These calculated values have been blurred a little, so none is exact

GaAs (gallium monoarsenide), diffusion of arsenic-site phosphorus via arsenic vacancies, 1- charge state
functional: approximate hybrid DFT (HSE06)
migration barrier in all three dimensions: 2.28 eV

InP (indium monophosphide), diffusion of phosphorus-site nitrogen via phosphorus vacancies, 1+ charge state
functional: approximate DFT (r2SCAN)
migration barrier in all three dimensions: 2.76 eV

HfZrO4 in Pc, La on Zr's site next to a vacancy of O, an ordered alloy
functional: approximate hybrid DFT (HSE06)
binding energy Eb (positive = bound) for neutral defects: 4 eV

bixbyite diindium trioxide, Zn(In)–V(O) center
functional: approximate hybrid DFT (HSE06)
binding energy Eb (positive = bound) for Zn(In)′ + V(O)^•• -> (Zn(In)–V(O))^•: 0.68 eV

4H-carborundum, As(Si)–V(Si) center
functional: approximate hybrid DFT (HSE06)
remark: As_Si–v_Si(0) can rearrange into a lower defect; As_Si–v_Si can rearrange into a lower defect; v_Si can rearrange into a lower defect
binding energy Eb (positive = bound) for neutral defects: 2.62 eV

hafnon (hafnium(IV) silicate), P(Si)–V(Si) center
functional: approximate hybrid DFT (HSE06)
remark: P_Si–v_Si(+1) can rearrange into a lower defect; P_Si–v_Si can rearrange into a lower defect; v_Si(0) can rearrange into a lower defect; v_Si can rearrange into a lower defect
binding energy Eb (positive = bound) for P(Si)^• + V(Si)^× -> (P(Si)–V(Si))^•: 0.34 eV

zinc-blende SiGe in F-43m, B on Si's site next to interstitial H, an ordered alloy
functional: approximate hybrid DFT (HSE06)
remark: B_Si–H_i(0) can rearrange into a lower defect; B_Si(-1) can rearrange into a lower defect
binding energy Eb (positive = bound) for neutral defects: 2.09 eV

AlN in P63mc, Pd migration by the interstitial mechanism, wurtzite, charge 0
functional: approximate hybrid DFT (HSE06)
migration energy for two-dimensional diffusion in the (0 0 1) plane: 1.47 eV

baddeleyite (zirconium(IV) oxide), Hf(Zr)–Ti(Zr) center
functional: approximate hybrid DFT (HSE06)
binding energy Eb (positive = bound) for Hf(Zr)^× + Ti(Zr)′′ -> (Hf(Zr)–Ti(Zr))′′: -0.19 eV

alpha-aluminum(III) oxide, F(O)–Y(Al) center
functional: approximate hybrid DFT (HSE06)
binding energy Eb (positive = bound) for F(O)′ + Y(Al)^× -> (F(O)–Y(Al))′: 1.6 eV

rutile tin(IV) oxide in No. 136, F(O)–Ga(Sn) center
functional: approximate hybrid DFT (HSE06)
binding energy Eb (positive = bound) for neutral defects: 2.54 eV

CdTe (cadmium(II) telluride), interstitial titanium diffusion, 2+ charge state, unpaired electrons: 2
functional: approximate DFT (r2SCAN)
migration barrier in all three dimensions: 0.66 eV

ferroelectric orthorhombic hafnium(IV) oxide, C(O)–Zr(Hf) center
functional: approximate hybrid DFT (HSE06)
binding energy Eb (positive = bound) for C(O)′′ + Zr(Hf)^× -> (C(O)–Zr(Hf))′′: -0.02 eV

wurtzite beryllium monoxide, interstitial hydrogen diffusion, 1+ charge state
functional: approximate DFT (r2SCAN)
migration energy for two-dimensional diffusion in the (0 0 1) plane: 0.31 eV

cubic scandium sesquioxide in No. 206, Si(Sc)–Zr(Sc) center
functional: approximate hybrid DFT (HSE06)
binding energy Eb (positive = bound) for Si(Sc)^• + Zr(Sc)^× -> (Si(Sc)–Zr(Sc))^•: -0.21 eV

MgO in Fm-3m, Sc on Mg's site next to a vacancy of Mg
functional: approximate hybrid DFT (HSE06)
binding energy Eb (positive = bound) for Sc(Mg)^• + V(Mg)^× -> (Sc(Mg)–V(Mg))^•: 0.45 eV

BN in P63/mmc, C migration by the interstitial mechanism, hexagonal, charge 0, unpaired electrons: 2
functional: approximate DFT (r2SCAN)
migration energy for two-dimensional diffusion in the (0 0 1) plane: 1.25 eV

monoclinic gallium sesquioxide, point defect Mo(Ga)
functional: approximate hybrid DFT (HSE06)
(2+/+) charge transition level above the VBM: 1.91 eV

C-type yttrium sesquioxide, Zr(Y)–V(O) center
functional: approximate hybrid DFT (HSE06)
remark: at or just beyond a band edge in HSE06
(2-/3-) charge transition level above the VBM: 5.68 eV

cuprite red copper oxide, interstitial argon diffusion, neutral charge state
functional: approximate hybrid DFT (HSE06)
migration barrier in all three dimensions: 0.16 eV

Si2N2O (disilicon dinitride oxide) in No. 36, F(O)–H(i) center
functional: approximate hybrid DFT (HSE06)
remark: the host may rearrange around F_O–H_i(0); the host may rearrange around F_O(0)
binding energy Eb (positive = bound) for neutral defects: 4.12 eV

Ge (germanium), Ga(Ge)–In(Ge) center
functional: approximate hybrid DFT (HSE06)
binding energy Eb (positive = bound) for Ga(Ge)′ + In(Ge)′ -> (Ga(Ge)–In(Ge))′′: -0.7 eV

GaP (gallium monophosphide), interstitial titanium diffusion, 1+ charge state, unpaired electrons: 3
functional: approximate DFT (r2SCAN)
migration barrier in all three dimensions: 1.32 eV

Si (elemental silicon), Ga(Si)–V(Si) center
functional: approximate hybrid DFT (HSE06)
acceptor ionization energy (0/-): 1.15 eV